Approximate values: calculated results with some random noise added.

With the approximate DFT (r2SCAN) functional, the segregation energy (from the interior of In0.25Ga0.75N) for Be_Ga or Be_In at the In0.25Ga0.75N/GaN(0001) interface (0.95×10¹⁴ per cm²) works out to about 0.1 eV.
For reference, the approximate r2SCAN+rVV10 with HSE06 band edges hole barrier from the lower sheet into the upper for Mo0.25W0.75Te2 on MoTe2 (remark: this method failed a lab check: barrier for holes) is about -0.16 eV.
Based on approximate r2SCAN+rVV10 with HSE06 band edges, the conduction offset (film less substrate) for P3221 SiO2(10-10) on P63/mmc BaNiO3(10-10) is estimated at 3.94 eV.
For the Sb-doped a-Ti0.50(Si,Ge)0.50/Si0.5Ge0.5 contact (sample 8, dopant on Ge site 3 in plane 4, with 1 Ge and 3 Si neighbors), approximate r2SCAN (VASP, relaxed, spin orbit: False) gives the shift of the electron barrier as -0.68 eV.
The approximate DFT (r2SCAN) prediction for the migration barrier (within the (0 0 1) plane) of Ge migration by the interstitial mechanism in MoS2 (P63/mmc, bulk 2H, charge +2) (remark: r2SCAN's barrier changed by -0.16 eV from the smaller supercell to the larger, so it may not be converged in the cell's size) is 0.7 eV.
The approximate r2SCAN (VASP, relaxed) prediction for the segregation energy from the bulk of As for Ge in the film (site 5, with 2 Ti, 2 Ge and 2 Si as neighbours) at a contact of amorphous Ti0.50(Si,Ge)0.50 on Si0.5Ge0.5, sample 11 is about -0.8 eV.
Within the approximate hybrid DFT (HSE06) approximation, the transition level below conduction band (0/-1) for a Nb_Mo-H_i pair in 2H-molybdenum disulfide (P6_3/mmc, #194) (remark: at or just beyond a band edge in HSE06) takes the value -0.4 eV.
